Values estimated by a neural network for possibly hypothetical materials

Q: What does ML-r²SCAN+rVV10 give for MgNb₅Sb₆ (space group #12)?
A: The predicted electronic band gap is 0.0 eV.

Q: What does ML-r²SCAN give for glassy Si₃₈Al₂.₉O₁₇.₂N₄₂ (remark: a learned potential made the glass)?
A: The static dielectric constant ε0 is 8.

Task: estimate the ML-r²SCAN result for a neutral Cs vacancy in CsLi2(OH)3 (space group P21/m) (Cs-rich).
Answer: E_f 4.7 eV

Q: What does ML-r²SCAN give for amorphous Si66Sr34 oxide (remark: a learned potential made the glass)?
A: The energy of formation (E_form) is -3.1 eV/atom.

Q: What does ML-r²SCAN+U give for MnBa₂Si₂S₇Cl (space group #100)?
A: The conduction-band effective mass is 6 m₀.

Task: estimate the ML model of a learned potential result for amorphous As35Si9Te47Se9.
Answer: density ρ 4.9 g cm⁻³

Task: estimate the ML model of a dielectric-dependent hybrid with spin–orbit coupling result for β-Al1.25In0.25Ga0.5O3/β-Al0.5In0.25Ga1.25O3 on β-Ga2O3(010) (remark: this method failed a lab check).
Answer: valence band step from β-Al₀.₅In₀.₂₅Ga₁.₂₅O₃ to β-Al₁.₂₅In₀.₂₅Ga₀.₅O₃ -0.2 eV

Q: What does ML-r²SCAN+rVV10 give for a Pt(001) coating on BaF₂(111) (remark: this method failed a lab check)?
A: The ideal work of separation is 0.6 J/m^2.